Calculated results with some random noise added

Compound	Symmetry	System	Theory	Remark	Result
4H-SiC	P63mc	S on C's site next to interstitial C	approximate HSE	S_C–C_i(+2) is lower with its parts further apart	(1+/2+) defect level below the bottom of the conduction band 2.2 eV
α-Al2O3	R-3c	La on Al's site next to Ti on Al's site	approximate HSE	-	(1-/0) defect level below the bottom of the conduction band 2.48 eV